Machine-learning estimates, not calculations

Task: estimate the ML-estimated r2SCAN+rVV10 result for a Li$_{2}$AgSb(110)/KO(010) stack.
Answer: work of separation 0.6 J/m²